Surrogate-model predictions

estimated r2SCAN+rVV10 run on YIr₂(111) [Fd-3m] on top of TaIr₃(111) [Pm-3m] finished: interfacial work of separation = 4.42 J/m2
estimated r2SCAN+rVV10 run on ErMg(111) [Pm-3m] on top of GeO₂(101) [P4₂/mnm] (remark: this method failed a lab check: work of separation) finished: interfacial work of separation = 4.15 J/m2
estimated r2SCAN+rVV10 run on F-43m BeTe(110) on P-4m2 InGaSb2(100) [zincblende (110)] finished: interfacial work of separation = 0.3 J/m2
estimated r2SCAN+rVV10 run on Pm-3m CoGa(111) on C2/m CuAl(001) finished: interfacial work of separation = 3.79 J/m2
estimated r2SCAN+rVV10 run on Fe₂B(001) [I4/mcm] on top of SrO₂(001) [I4/mmm] (remark: this method failed a lab check: work of separation) finished: interfacial work of separation = 4.28 J/m2
estimated r2SCAN+rVV10 run on Al(110) [Fm-3m] on top of Sr₂Ru₃O₁₀(10-1) [C2/m] finished: interfacial work of separation = 4.33 J/m2
estimated r2SCAN+rVV10 run on YSi₂(001) [I4₁/amd] on top of BN(100) [F-43m] (remark: this method failed a lab check: work of separation) finished: interfacial work of separation = 2.06 J/m2
estimated r2SCAN+rVV10 run on Im-3m Nb(100) on R-3m KErTe2(10-14) (remark: this method failed a lab check: work of separation) finished: interfacial work of separation = 1.64 J/m2
estimated r2SCAN+rVV10 run on Pbam Ru5Si3(110) on Fm-3m RbCl(110) (remark: this method failed a lab check: work of separation) finished: interfacial work of separation = 0.59 J/m2
estimated r2SCAN+rVV10 run on ZrC(100) [Fm-3m] on top of KMgF₃(110) [Pm-3m] (remark: this method failed a lab check: work of separation) finished: interfacial work of separation = 0.81 J/m2
estimated r2SCAN+rVV10 run on RuSi(100) [P2₁3] on top of Mg₂Si(110) [Fm-3m] finished: interfacial work of separation = 2.45 J/m2
estimated r2SCAN+rVV10 run on V₂AlC(0001) [P6₃/mmc] on top of CsBr(100) [Pm-3m] (remark: this method failed a lab check: work of separation) finished: interfacial work of separation = 0.85 J/m2
estimated r2SCAN+rVV10 run on Ni₃Si(100) [Pm-3m] on top of Ca₄Sb₂O(001) [I4/mmm] (remark: this method failed a lab check: work of separation) finished: interfacial work of separation = 2 J/m2
estimated r2SCAN+rVV10 run on SrF₂(111) [Fm-3m] on top of AgInS₂(101) [I-42d] finished: interfacial work of separation = 0.41 J/m2
estimated r2SCAN+rVV10 run on Ge(111) [Fd-3m] on top of LiF(100) [Fm-3m] finished: interfacial work of separation = 0.3 J/m2
estimated r2SCAN+rVV10 run on ScB₁₂(111) [Fm-3m] on top of NdMg₂(100) [Fd-3m] finished: interfacial work of separation = 3.6 J/m2